La8MgScAu [P2] was studied in ML-r²SCAN, where its permittivity at 633 nm (ε2) equals 22.
monoclinic Ca2Ir2Si2B [C2/m] was studied in ML-r²SCAN, where its permittivity at 633 nm (ε2) equals 12.
Within ML-r2SCAN+rVV10, La4Bi2N [I4/mmm] is found to have a permittivity at 633 nm (ε2) of 7.
Within ML-r²SCAN, ScRh4Ge3 [I4/mmm] is found to have a permittivity at 633 nm (ε2) of 19.
Sn5PoSe5 [C2/m] was studied in ML-r2SCAN+rVV10, where its permittivity at 633 nm (ε2) equals 28.
Au6ZnSi2 [C2/m] was studied in ML-r²SCAN, where its permittivity at 633 nm (ε2) equals 21.
RuPd8Zn2 [C2/m] was studied in ML-r²SCAN, where its permittivity at 633 nm (ε2) equals 26.
Sc3Ag4Zn4 [Immm] was studied in ML-r²SCAN, where its permittivity at 633 nm (ε2) equals 12.
Hf15Ti10Cu5Ni8Ru12 [P4/mmm] was studied in ML-r²SCAN, where its permittivity at 633 nm (ε2) equals 23.
Within ML-r²SCAN, MgIrCu [Imma] is found to have a permittivity at 633 nm (ε2) of 20.
Within ML-r²SCAN, trigonal Ti6O [P-31m] is found to have a permittivity at 633 nm (ε2) of 28.
monoclinic Ba6PtN [C2/m] was studied in ML-r2SCAN+rVV10, where its permittivity at 633 nm (ε2) equals 7.
rhombohedral Mg4SnBi5Ir2W8 [R3m] was studied in ML-r2SCAN+rVV10, where its permittivity at 633 nm (ε2) equals 21.
monoclinic Mg6AgAs2 [C2/m] was studied in ML-r²SCAN, where its permittivity at 633 nm (ε2) equals 20.
Within ML-r²SCAN, tetragonal Ca2RhAl [P4/mmm] is found to have a permittivity at 633 nm (ε2) of 9.
Within ML-r²SCAN, tetragonal Ba2ScMg3Sn4 [P-4m2] is found to have a permittivity at 633 nm (ε2) of 17.